Estimated by a model fitted to DFT

{"compound": "TmTl(111) [Pm-3m] on Cr3Si(100) [Pm-3n]", "method": "ML-estimated r²SCAN+rVV10", "interface separation energy [J/m²]": 2.8}
{"compound": "P21/m ZrTe3(10-1) on F-43m BP(110)", "method": "ML-estimated r²SCAN+rVV10", "remark": "this method failed a lab check: work of separation", "interface separation energy [J/m²]": 0.7}
{"compound": "P63/mmc Ho(0001) on Fd-3m LaNi2(111)", "method": "ML-estimated r²SCAN+rVV10", "interface separation energy [J/m²]": 2.6}
{"compound": "Fm-3m ScSe(100) on Fm-3m Rb2S(111)", "method": "ML-estimated r²SCAN+rVV10", "remark": "this method failed a lab check: work of separation", "interface separation energy [J/m²]": 0.2}
{"compound": "Pt2Ge(11-21) [P-62m] on CuTe(001) [Pmmn]", "method": "ML-estimated r²SCAN+rVV10", "interface separation energy [J/m²]": 0.8}
{"compound": "PdCoO2(0001) [R-3m] on YSi(010) [Cmcm]", "method": "ML-estimated r²SCAN+rVV10", "interface separation energy [J/m²]": 4.6}
{"compound": "NbP(101) [I41md] on Ni3N(11-21) [P6322]", "method": "ML-estimated r²SCAN+rVV10", "interface separation energy [J/m²]": 3.7}
{"compound": "Ibam SiS2(100) on I4122 CdAs2(110)", "method": "ML-estimated r²SCAN+rVV10", "interface separation energy [J/m²]": 0.3}
{"compound": "BaTiO3(100) [P4mm] on PdP2O6(210) [Pmna]", "method": "ML-estimated r²SCAN+rVV10", "interface separation energy [J/m²]": 1}
{"compound": "Pt2Si(100) [I4/mmm] on LiTl(100) [Pm-3m]", "method": "ML-estimated r²SCAN+rVV10", "interface separation energy [J/m²]": 2.4}
{"compound": "P4/mmm SrNb4O6(001) on P-3m1 SrZn2As2(0001)", "method": "ML-estimated r²SCAN+rVV10", "remark": "this method failed a lab check: work of separation", "interface separation energy [J/m²]": 1}
{"compound": "CoGa3(100) [P42/mnm] on BaS(100) [Fm-3m]", "method": "ML-estimated r²SCAN+rVV10", "remark": "this method failed a lab check: work of separation", "interface separation energy [J/m²]": 0.9}
{"compound": "fluorite-structured SrF2(110)/Ni(001) interface", "method": "ML-estimated r²SCAN+rVV10", "remark": "this method failed a lab check: a work of adhesion's change between two substrates", "work of interfacial separation per unit area [J/m²]": 0.6}
{"compound": "NiGe(001) [Pnma] on BaO(100) [Fm-3m]", "method": "ML-estimated r²SCAN+rVV10", "remark": "this method failed a lab check: work of separation", "interface separation energy [J/m²]": 1}
{"compound": "LaSn3(111) [Pm-3m] on Ti5Si4(100) [P41212]", "method": "ML-estimated r²SCAN+rVV10", "interface separation energy [J/m²]": 2.3}
{"compound": "Fe2P-structured Pd2Si(10−11)/Ti(0001) interface", "method": "ML-estimated r²SCAN+rVV10", "remark": "this method has passed no lab check, and failed one on pairs that react", "work of interfacial separation per unit area [J/m²]": 4}